Estimated by a model fitted to DFT

Formula, Space group, System, Method, Remark, Result
3C-silicon carbide, F4̄3m, (I(Si) + Vac(C)) complex, surrogate HSE06 hybrid DFT, shallow levels aren't counted, transition level above valence band (+3/+2) 0.43 eV
m-hafnium oxide, -, (Li(Hf) + Beᵢ) complex, ML-HSE06 hybrid DFT, shallow levels aren't counted, transition level above valence band (-1/-3) 5.38 eV